Estimates, from a fitted model

For each compound: ML-estimated energy gap [eV]; ML-estimated average atomic volume [Å³/atom]; ML-estimated rigidity modulus [gigapascals]; ML-estimated formation enthalpy [eV/atom]; ML-estimated heat conductivity [W/(m K)]
InH₆BrO₄: 4.56 11.28 13.7 -1.17 1.8
Ge₀.₃Ba₀.₇Sb₂S₄: 1.81 25.9 15.4 -0.74 0.65
Na₃Zn₆B₇Cl₆O₁₅: 5.31 15.04 19.6 -2.22 2.2
Si₀.₂₅Ti₀.₇₅O₂: 3.35 11.09 72 -3.21 4.1
Na9Ca15Mn3Ga2N19: 1.43 15.89 38.1 -0.79 2.6
Zn₂NBr₀.₉Cl₀.₁: 3.18 18.08 30.7 -0.65 3.4
Gd2.91Eu0.09In2Ga3O12: 4.41 12.80 71 -2.79 4.4
CsPbBr₂Cl: 2.48 37.6 7.9 -1.50 0.32
Cs3Sb2Ag3Se8 (C2/c): 1.64 32.2 8.5 -0.59 0.38
trigonal Sn₀.₉₆Si₀.₀₄Se₂ (P3̄m1): 1.17 25.8 18.6 -0.42 4.3
rhombohedral CoFe(BiO₃)₂ (R3c): 2.07 12.85 39.9 -1.38 2.7
BiOCl0.6Br0.4: 2.94 19.43 26.5 -1.31 0.9
BaNd0.6Al2B1.4O7: 5.67 13.67 39.2 -3.32 2.3
CsGd0.23Sm0.77ZnS3: 3.35 27.3 18.6 -1.77 0.9
Be₂Ge₀.₀₃Si₀.₉₇O₄: 8.24 8.83 100 -3.13 17
Na₀.₈Cu₀.₂In₅S₈: 1.96 22.7 21.1 -0.79 1.9
Mg₀.₄Hg₀.₆Se: 1.17 27.0 14.8 -0.69 0.79
Si0.67Ti0.33O2: 4.01 11.81 70 -3.16 6.6
MgBi₁.₉₂Fe₀.₀₈O₆: 1.79 12.52 66 -1.41 10
Sr2Ni0.96Mg0.04WO6: 3.19 12.20 69 -2.64 3.0
Ca₂BrN: 3.05 20.5 40.9 -1.65 3.7
Sm0.0176Sr1.7464H2.529I: 3.17 21.0 20.6 -1.04 1.8
Sr₃Sc₂Zn₂Cl₂O₅: 4.17 16.26 43.0 -2.94 2.1
Zn0.56Hg7.44SSe7: 0.61 27.2 15.2 -0.26 0.58
SrAl₂Te₂S₂: 3.09 27.8 20.9 -1.37 1.3
Ni0.97Zn0.03O: 3.84 9.12 90 -1.26 20
Tm₆Mg₃Cd₂Te₂S₁₂: 2.48 24.2 27.3 -1.85 1.5
La₅As₂Se₀.₆S₈.₄Cl₃: 2.72 24.8 23.3 -1.88 0.9
monoclinic AgHgSbS₃ (Cc): 1.76 22.9 12.5 -0.23 0.36
SiGeTe3: 0.81 29.9 12.3 -0.16 1.3
BaCa₀.₉₉Mg₀.₀₁Fe₄O₈: 2.63 14.03 39.6 -2.20 3.9
Li₂PdPt₃O₈: 1.64 11.37 46.1 -1.02 6.4